Values estimated by a neural network (not simulated directly)

- NbFePt2 (P4/mmm): ML-r2SCAN electrical resistivity times electron mean free path (ρ·λ) for transport along the best axis 13.5 ×10⁻¹⁶ Ω m²
- monoclinic C9H6F3NTeS (P2_1): ML-r2SCAN+rVV10 average volume per atom 12.1 Å3/atom